Estimated by a model fitted to DFT

Task: estimate the surrogate r²SCAN+rVV10 result for NbN(100) [Fm-3m] on a WP2(010) [Cmc21] substrate.
Answer: work of separation 1.83 J/m²

Q: What does surrogate r²SCAN+rVV10 give for Pnma Pd3B(010) on P6/mmm YCu5(10-10)?
A: The work of separation is 3.42 J/m².

Q: What does surrogate r²SCAN+rVV10 give for Ag(111) [Fm-3m] on a HfO2(011) [Pbca] substrate (remark: this method failed a lab check: work of separation)?
A: The work of separation is 0.94 J/m².

Q: What does surrogate r²SCAN+rVV10 give for Bi2Se3(0001) [R-3m] on a BaMg2Bi2(0001) [P-3m1] substrate?
A: The work of separation is 0.41 J/m².

Q: What does surrogate r²SCAN+rVV10 give for Fd-3m TiW(110) [bcc (110)] on R-3m Y2C(0001)?
A: The work of separation is 2.76 J/m².

Task: estimate the surrogate r²SCAN+rVV10 result for P6/mmm TaB2(0001) on R-3m Cs2O(10-14) (remark: this method failed a lab check: work of separation).
Answer: work of separation 0.77 J/m²

Q: What does surrogate r²SCAN+rVV10 give for Ir2P(100) [Fm-3m] on a RbF(100) [Fm-3m] substrate (remark: this method failed a lab check: work of separation)?
A: The work of separation is 0.53 J/m².

Q: What does surrogate r²SCAN+rVV10 give for PdHg(111) [P4/mmm] on a TiSi2(001) [Cmcm] substrate?
A: The work of separation is 2.6 J/m².

Task: estimate the surrogate r²SCAN+rVV10 result for the MnP-type PtSi(210)/La(111) interface (remark: this method has passed no lab check, and failed one on pairs that react).
Answer: work of separation 3.07 J/m²

Q: What does surrogate r²SCAN+rVV10 give for FeSn(10-10) [P6/mmm] on a SmRh(100) [Pm-3m] substrate?
A: The work of separation is 3.45 J/m².

Q: What does surrogate r²SCAN+rVV10 give for Li3N(10-10) [P6/mmm] on a Mg2Ge(110) [Fm-3m] substrate?
A: The work of separation is 0.89 J/m².

Task: estimate the surrogate r²SCAN+rVV10 result for ZnTe(110) [F-43m] on a GaP(110) [F-43m] substrate.
Answer: work of separation 0.47 J/m²